{"compound": "Cu2CdSiSe4 (010) on a Xe (111) substrate", "method": "ML-r2SCAN+rVV10", "remark": "this method failed a lab check", "interfacial work of separation [J m⁻²]": 0.17}
{"compound": "KMgH3 (110) on an AlO2H (100) substrate", "method": "ML-r2SCAN+rVV10", "remark": "this method failed a lab check", "interfacial work of separation [J m⁻²]": 0.81}
{"compound": "SrBi2O4 (100) on a Na2O (111) substrate", "method": "ML-r2SCAN+rVV10", "remark": "this method failed a lab check", "interfacial work of separation [J m⁻²]": 0.31}
{"compound": "BeSiN2 (010) on a PrB6 (111) substrate", "method": "ML-r2SCAN+rVV10", "remark": "this method failed a lab check", "interfacial work of separation [J m⁻²]": 1.93}
{"compound": "Nb (110) on a ScPdSb (110) substrate", "method": "ML-r2SCAN+rVV10", "remark": "this method failed a lab check", "interfacial work of separation [J m⁻²]": 2.91}
{"compound": "SiGe (110) on an InSiTe3 (0001) substrate", "method": "ML-r2SCAN+rVV10", "remark": "this method failed a lab check", "interfacial work of separation [J m⁻²]": 0.54}
{"compound": "Nb3Ge (100) on a Cu2ZnGeS4 (001) substrate", "method": "ML-r2SCAN+rVV10", "remark": "this method failed a lab check", "interfacial work of separation [J m⁻²]": 2.80}
{"compound": "TiO2 (101) (P42/mnm) on a CaS2 (101) (I4/mcm) substrate", "method": "ML-r2SCAN+rVV10", "remark": "this method failed a lab check", "interfacial work of separation [J m⁻²]": 1.13}
{"compound": "Fm-3m Pd(100) on Imma Zn2SnO4(100) [spinel (110)]", "method": "ML-r2SCAN+rVV10", "remark": "this method failed a lab check", "interfacial work of separation [J m⁻²]": 1.77}
{"compound": "P4/nmm NdOCl(001) on Pmc21 AlInN2(100) [wurtzite (11-20)]", "method": "ML-r2SCAN+rVV10", "remark": "this method failed a lab check", "interfacial work of separation [J m⁻²]": 0.80}
{"compound": "ZrN (100) on an AlInAs2 (001) [zincblende (100)] substrate", "method": "ML-r2SCAN+rVV10", "remark": "this method failed a lab check", "interfacial work of separation [J m⁻²]": 1.24}
{"compound": "Ag2SeO4 (011) on a Cu3NbS4 (110) substrate", "method": "ML-r2SCAN+rVV10", "remark": "this method failed a lab check", "interfacial work of separation [J m⁻²]": 1.00}
{"compound": "KCl (110) on an AlGaN2 (100) [wurtzite (11-20)] substrate", "method": "ML-r2SCAN+rVV10", "remark": "this method failed a lab check", "interfacial work of separation [J m⁻²]": 0.59}
{"compound": "PbTe (100) on a Ga7Te10 (01-12) substrate", "method": "ML-r2SCAN+rVV10", "remark": "this method failed a lab check", "interfacial work of separation [J m⁻²]": 0.45}
{"compound": "Be (0001) on a NbSb2 (001) substrate, coincidence cell 4", "method": "ML-r2SCAN+rVV10", "remark": "this method failed a lab check", "interfacial work of separation [J m⁻²]": 2.60}
{"compound": "Cu2S (101) on a Na2PtO2 (001) substrate", "method": "ML-r2SCAN+rVV10", "remark": "this method failed a lab check", "interfacial work of separation [J m⁻²]": 0.67}
{"compound": "ErAs (100) on a CuAlS2 (110) substrate", "method": "ML-r2SCAN+rVV10", "remark": "this method failed a lab check", "interfacial work of separation [J m⁻²]": 0.68}
{"compound": "Ag3PSe4 (010) on a cubic C (100) substrate", "method": "ML-r2SCAN+rVV10", "remark": "this method failed a lab check", "interfacial work of separation [J m⁻²]": 1.50}
{"compound": "Mo3Si (110) on a tetragonal BaTiO3 (110) substrate", "method": "ML-r2SCAN+rVV10", "remark": "this method failed a lab check", "interfacial work of separation [J m⁻²]": 2.12}
{"compound": "TaTe2 (20-1) on a TiSi2 (010) (Fddd) substrate, coincidence cell 2", "method": "ML-r2SCAN+rVV10", "remark": "this method failed a lab check", "interfacial work of separation [J m⁻²]": 0.86}
{"compound": "Ti (0001) on a NiGe (001) substrate", "method": "ML-r2SCAN+rVV10", "remark": "this method failed a lab check", "interfacial work of separation [J m⁻²]": 3.87}
{"compound": "BaMg2P2 (10-11) on a Nb3Sn (111) substrate", "method": "ML-r2SCAN+rVV10", "remark": "this method failed a lab check", "interfacial work of separation [J m⁻²]": 1.93}
{"compound": "Ni3C (01-12) on an AuZn (110) substrate", "method": "ML-r2SCAN+rVV10", "remark": "this method failed a lab check", "interfacial work of separation [J m⁻²]": 3.39}
{"compound": "MgF2 (100) on a Ba3TiS5 (001) substrate", "method": "ML-r2SCAN+rVV10", "remark": "this method failed a lab check", "interfacial work of separation [J m⁻²]": 0.78}